A fitted model's guesses:

compound  space group  system  theory  ionisation energy [eV]
SrPdNpO6  P-31c  (0001) surface, from the bulk band edges  ML-r2SCAN  4.25
MnGeF4  C2/c  (111) slab, from the bulk band edges  ML-r2SCAN+U  6.33
EuI2  Pnma  (011) surface, from the bulk band edges  ML-HSE06  5.44
InAs3S6  P21/m  (100) slab, from the bulk band edges  ML-HSE06  5.74